Compound	Space group	Method	Remark	Result
TiTa6Ru5	Cmmm	ML-r²SCAN	-	bulk modulus B 254 GPa
triclinic Ga₃Rb₃Te₂Se₃	P1̄	ML-r2SCAN+rVV10	-	hole effective mass m_h* 1.36 m0
NaCrTiSe4	Ima2	ML-r²SCAN	-	hole effective mass m_h* 0.60 m0
YScO₃/PbSnO₃ heterojunction, (001) orientation, at the in-plane lattice constant of Ba₀.₅Sr₀.₅Sn₀.₂₅Ge₀.₇₅O₃	-	an ML model of a dielectric-dependent hybrid with spin–orbit coupling	this method failed a lab check	conduction-band edge of PbSnO₃ above that of YScO₃ -2.93 eV
orthorhombic Fr₃O₄At	Imm2	ML-HSE06	-	predicted E_g 3.13 eV
Sr2CaF6	P-1	ML-HSE06	-	optical dielectric constant 2.15
rhombohedral MnOsO₃	R3̄	ML-r²SCAN	-	predicted E_g 0.26 eV
hexagonal Ga₂FeTi₆ (112̄1) surface	P6̄2m	ML-r²SCAN	-	surface energy 1.97 J/m²